Surrogate-model predictions

Q: What does surrogate r²SCAN+rVV10 give for a film of CoPt(001) on Ru2B3(10-11)?
A: The W_sep is 4.78 J m-2.

Task: estimate the surrogate r²SCAN+rVV10 result for a film of SrZnF4(101) on SrMoO4(101).
Answer: W_sep 1.42 J m-2

Q: What does surrogate r²SCAN+rVV10 give for Al(111) deposited on ZrSiO4(100) (zircon type) (remark: this method failed a lab check: a work of adhesion's change between two substrates)?
A: The W_sep is 0.88 J m-2.

Task: estimate the surrogate r²SCAN+rVV10 result for a film of LaPt2(111) on TiRu(111).
Answer: W_sep 3.47 J m-2

Task: estimate the surrogate r²SCAN+rVV10 result for a film of Ti8C5(0001) on B6P(0001) (remark: this method failed a lab check: work of separation).
Answer: W_sep 5.88 J m-2

Task: estimate the surrogate r²SCAN+rVV10 result for F-43m AlAs(100) on I-4 Cu2ZnSnSe4(100).
Answer: W_sep 2.23 J m-2

Task: estimate the surrogate r²SCAN+rVV10 result for P63/mcm Zr5Al3C(10-11) on I4/mcm Ta2Ni(211).
Answer: W_sep 4.25 J m-2

Task: estimate the surrogate r²SCAN+rVV10 result for a film of RuAl2(001) on IrF3(01-12).
Answer: W_sep 1.9 J m-2